solid solution of zinc in silver at a temperature of 700 K
functional: ML-r²SCAN
ΔG_seg (bulk → GB): -0.14 eV

Li7NbV21ZnN29(10-2) surface in P2/m
functional: ML-r²SCAN
WF: 3.42 eV

CsMgIrH6 in P3m1
functional: ML-r²SCAN
formation energy: -0.42 eV per atom

InW/ZrO2, interfacial oxygen 2 nm⁻²
functional: ML-r²SCAN
remark: a learned potential made the glass
work of separation with slabs frozen at the interface geometry: 1.64 J/m^2

NaLiNb2O4 in P-3m1
functional: ML-r²SCANh
ε∞: 7.25

KLaTe2(0001) on a SrBr2(001) substrate
functional: ML-r²SCAN+rVV10
remark: this method failed a lab check
work of interfacial separation: 0.41 J/m^2

BeN2 in I41/amd, (111) surface
functional: ML-r²SCAN
WF: 4.72 eV

AuBa on amorphous HfO2 with 7 O/nm² between them
functional: ML-r²SCAN
remark: a learned potential made the glass
work of separation with slabs frozen at the interface geometry: 2.84 J/m^2